The (211) surface plane of Pd-Tl compound Pd₃Tl (space group Pm3̄m, No. 221) was studied in ML-r2SCAN, where its work function equals 4.5 eV.